Estimated by a model fitted to DFT

Crystal & Theory & Remark & Work of separation [J/m²] \\
\hline
hexagonal Tm(0001) covered by tetragonal CoSn$_{2}$(101) & surrogate r2SCAN+rVV10 & - & 2.9 \\
interface between Hf(0001) and PbWO$_{4}$(101) & surrogate r2SCAN+rVV10 & this method failed a lab check: a work of adhesion's change between two substrates & 1.7 \\
body-centered cubic K(110) covered by cubic LuPd(100) & surrogate r2SCAN+rVV10 & - & 1 \\
cubic CoAl$_{2}$O$_{4}$(100) covered by cubic Ba$_{3}$SnO(100) & surrogate r2SCAN+rVV10 & this method failed a lab check: work of separation & 2.4 \\
Fd-3m HfW2(100) on Fm-3m PbSe(111) & surrogate r2SCAN+rVV10 & this method failed a lab check: work of separation & 2.3 \\
Pca21 ZrO2(100) on P63mc CdSe(11-20) & surrogate r2SCAN+rVV10 & - & 0.5 \\
chalcopyrite AgGaTe$_{2}$(103) covered by orthorhombic TiSi(001) & surrogate r2SCAN+rVV10 & this method failed a lab check: work of separation & 1.3 \\
tetragonal Sr$_{2}$ZnN$_{2}$(110) covered by scheelite-type CaWO$_{4}$(101) & surrogate r2SCAN+rVV10 & - & 1.2 \\
antifluorite Rh$_{2}$P(111) covered by tetragonal Ti$_{5}$Si$_{4}$(100) & surrogate r2SCAN+rVV10 & - & 3.8 \\
body-centered cubic V(100) covered by tetragonal Ti$_{2}$N(110) & surrogate r2SCAN+rVV10 & - & 4.5 \\
rhombohedral LaAlO$_{3}$(11$\bar{2}$0) covered by monoclinic Cu$_{6}$Sn$_{5}$(001) & surrogate r2SCAN+rVV10 & this method failed a lab check: work of separation & 1 \\
tetragonal BaNb$_{4}$O$_{6}$(001) covered by body-centered cubic Nb(110) & surrogate r2SCAN+rVV10 & - & 2.3 \\
hexagonal Tc(10$\bar{1}$0) covered by hexagonal close-packed Lu(0001) & surrogate r2SCAN+rVV10 & - & 4.1 \\
high-temperature BaGeO$_{3}$(001) covered by tetragonal PrOCl(001) & surrogate r2SCAN+rVV10 & - & 0.3 \\
Fm-3m PaAs(100) on Cmcm TiSi2(010) & surrogate r2SCAN+rVV10 & - & 2.2 \\
hexagonal MoSe$_{2}$(0001) covered by rhombohedral Th$_{3}$N$_{4}$(0001) & surrogate r2SCAN+rVV10 & - & 0.4 \\
P-31m Ta2N(0001) on R-3m Ge4As2Te7(0001) & surrogate r2SCAN+rVV10 & this method failed a lab check: work of separation & 2.4 \\
cuprite Cu$_{2}$O(111) covered by face-centered cubic Ag(110) & surrogate r2SCAN+rVV10 & this method failed a lab check: work of separation & 1.7 \\
TiO$_{2}$(101) (I4$_{1}$/amd) covered by orthorhombic Ni$_{2}$Si(100) & surrogate r2SCAN+rVV10 & this method failed a lab check: work of separation & 1.2 \\
Fm-3m Al(110) on P63/mmc CuScO2(10-10) & surrogate r2SCAN+rVV10 & this method failed a lab check: work of separation & 1.1 \\
hexagonal K$_{3}$P(10$\bar{1}$0) covered by monoclinic HfZrO$_{4}$(102) [ferroelectric hafnia (210)] & surrogate r2SCAN+rVV10 & - & 1 \\
hexagonal LaCu$_{2}$(10$\bar{1}$1) covered by tetragonal TiGa$_{3}$(001) & surrogate r2SCAN+rVV10 & - & 2.4 \\
trigonal BaMg$_{2}$P$_{2}$(0001) covered by ilmenite-type CaSnO$_{3}$(0001) & surrogate r2SCAN+rVV10 & - & 1.1 \\
P-62m Pd2Si(10-10) on P63mc CdSe(10-10) & surrogate r2SCAN+rVV10 & this method failed a lab check: work of separation & 1.1 \\
P21/m ZrS3(001) on R-3m NaTmS2(10-14) & surrogate r2SCAN+rVV10 & - & 0.3 \\
tetragonal PrOI(001) covered by D03-ordered Fe$_{3}$Al(110) & surrogate r2SCAN+rVV10 & this method failed a lab check: work of separation & 0.4 \\
tetragonal GeO$_{2}$(100) covered by rhombohedral Ba$_{3}$W$_{2}$O$_{9}$(11$\bar{2}$0) & surrogate r2SCAN+rVV10 & - & 0.6 \\
orthorhombic CsCuO(100) covered by monoclinic HfS$_{3}$(001) & surrogate r2SCAN+rVV10 & - & 0.4 \\
hexagonal Zn(0001) covered by cubic ScPt(110) & surrogate r2SCAN+rVV10 & - & 2.1 \\
tetragonal CuAl$_{2}$(101) covered by hexagonal VB$_{2}$(10$\bar{1}$2) & surrogate r2SCAN+rVV10 & - & 3.2 \\
CrB-type TaB(010) covered by hexagonal Sc$_{5}$Si$_{3}$(10$\bar{1}$0) & surrogate r2SCAN+rVV10 & - & 4 \\
rhombohedral RhF$_{3}$(0001) covered by rhombohedral InF$_{3}$(0001) & surrogate r2SCAN+rVV10 & - & 2.4 \\